Output of a DFT surrogate (not calculations)

We ran ML-DFT (r2SCAN) on ScCo/O-terminated diamond (110) and found that its interface energy is -3.76 J/m².
We ran ML-DFT (r2SCAN) on TiPt8 on 4H-SiC(0001) and found that its interface energy is 0.06 J/m².
When TiN/AlGaSb₂ (001) is calculated with ML-DFT (r2SCAN), the interface energy is 1.58 J/m².
When Mo₈P₅/GaN (0001) is calculated with ML-DFT (r2SCAN), the interface energy is 1.77 J/m².
We ran ML-DFT (r2SCAN) on YNi/4H-SiC (000-1) and found that its interface energy is 1.01 J/m².
When Sc₃CoC₄/InAlAs₂ (001) is calculated with ML-DFT (r2SCAN), the interface energy is -0.17 J/m².
We ran ML-DFT (r2SCAN) on BeCu/β-Ga₂O₃ (-201) and found that its interface energy is -2.67 J/m².
We ran ML-DFT (r2SCAN) on ScAg on GaSb(001) and found that its interface energy is -0.51 J/m².
We ran ML-DFT (r2SCAN) on VCoSi/AlGaN₂ (0001) and found that its interface energy is 2.30 J/m².
When ScNi₂/AlN (10-10) is calculated with ML-DFT (r2SCAN), the interface energy is 1.61 J/m².
When Ti₃SiC₂/Ge (110) is calculated with ML-DFT (r2SCAN), the interface energy is -0.63 J/m².
We ran ML-DFT (r2SCAN) on La₅Si₃/CdTe (110) and found that its interface energy is -1.37 J/m².